Surrogate-model predictions

{"compound": "baddeleyite-type HfO2", "system": "interstitial Mn next to interstitial O", "method": "estimated HSE06", "equilibrium binding energy at mid-gap [eV]": 1.5}
{"compound": "corundum (Al2O3)", "system": "interstitial Na next to interstitial O", "method": "surrogate HSE06", "binding energy with the Fermi level at the conduction band's bottom [eV]": 0.61}
{"compound": "wurtzite GaN", "system": "Mo_Ga substitution beside Al on the Ga site", "method": "surrogate HSE06", "remark": "shallow levels aren't counted", "position of the +3/+2 level above the VBM [eV]": 0.77}
{"compound": "3C-SiC", "space_group": "F-43m", "system": "1NN complex of one Cu atom in an interstitial position with the Fe interstitial", "method": "ML-HSE06", "binding energy (positive if they attract) (Cu_i(+1) + Fe_i(0) + e⁻ → Cu_i–Fe_i(0)) [eV]": 0.94}
{"compound": "cubic BN", "system": "Cl on N's site next to interstitial H", "method": "ML-estimated HSE06", "neutral binding energy [eV]": 3.2}
{"compound": "β-Ga2O3", "system": "W_Ga–V_Ga complex carrying total charge 0", "method": "estimated r2SCAN", "migration barrier [eV]": 3.03}
{"compound": "Si", "space_group": "Fd-3m", "system": "Sb_i in charge state -1, diamond-cubic", "method": "ML-HSE06", "migration barrier [eV]": 0.91}
{"compound": "monoclinic ZrO2", "space_group": "P21/c", "system": "F_O-In_Zr complex", "method": "estimated HSE06", "binding energy with the Fermi level at the conduction band's bottom [eV]": 0.75}
{"compound": "α-quartz SiO2", "system": "Sc-on-Si substitution immediately neighbouring the Fe_Si substitutional defect", "method": "ML-HSE06", "energy gain upon Fe_Si(-1) + Sc_Si(-1) → Fe_Si–Sc_Si(-2) [eV]": -1.04}